Estimates, from a fitted model

For each compound: ML-estimated band-gap energy [eV]; ML-estimated melting point T_m [K]; ML-estimated formation enthalpy [eV/atom]
In0.85Mn0.15N = 1.3 1562 -0.15
Nd0.1Pr0.9ScO3 = 5.6 2372 -3.88
Tl0.9In0.9Ge0.1O2 = 3.0 1252 -1.43
DyScS3 = 2.1 1747 -2.27
Zn0.5Cd2.5P2 = 0.8 1106 -0.23
C8H2O8Os3Cr2 = 2.6 1081 -0.75
LaTa2NO5 = 2.6 2104 -3.01
Cs1.5K0.5MnTe2 = 2.5 1053 -1.05
Ti2Sb2N7 = 1.7 1331 -0.36
CaIn2SnS6 = 1.8 1200 -1.01
Cu3NbSSe3 = 2.2 1328 -0.61
Ba2SmInS5 = 2.9 1585 -1.98
Li2ZnGe3Te8 = 0.76 784 -0.40
Mn(ClO3)2 = 3.4 396 -0.40
KAsS2 = 2.2 690 -0.73
Pt0.08Si0.92H4 = 7.2 169 0.05